Surrogate-model predictions

Crystal  Space group  System  Method  Result
ordered Hf0.5Zr0.5O2  Pc  (As_Zr + Ca_Zr) complex, long-range-ordered alloy  ML-HSE  complex binding energy (Fermi energy at mid-gap, positive means attraction) 0.65 eV
c-Si  -  (Ag_Si + Se_Si) complex  ML-estimated HSE  complex binding energy ((Ag_Si–Se_Si) (q = +1) from Ag_Si (q = 0) + Se_Si (q = +1), positive means attraction) 1.76 eV
4H-SiC  P63mc  (Cl_C + Cl_C) complex  surrogate HSE  complex binding energy ((Cl_C–Cl_C) (q = -1) from Cl_C (q = -1) + Cl_C (q = 0), positive means attraction) 0.93 eV
InGaZnO4  P2/m  (Be_In + Zn_O) complex, long-range-ordered alloy  surrogate HSE  complex binding energy (neutral pair from neutral constituents, positive means attraction) 2.99 eV
wurtzite AlN  -  (C_i + H_i) complex  estimated HSE  complex binding energy ((C_i–H_i) (q = +3) from C_i (q = +2) + H_i (q = +1), positive means attraction) -0.37 eV
m-HfO2  -  (Br_O + Ti_Hf) complex  ML-estimated HSE  complex binding energy (neutral pair from neutral constituents, positive means attraction) 2.51 eV
β-Ga2O3  -  (Hf_Ga + Si_Ga) complex  surrogate HSE  complex binding energy (Fermi level at the host's own trapped hole's level, positive means attraction) -0.28 eV
ZB GaAs  -  (Cu_Ga + K_Ga) complex  estimated HSE  complex binding energy ((Cu_Ga–K_Ga) (q = 0) from Cu_Ga (q = 0) + K_Ga (q = 0), positive means attraction) 0.66 eV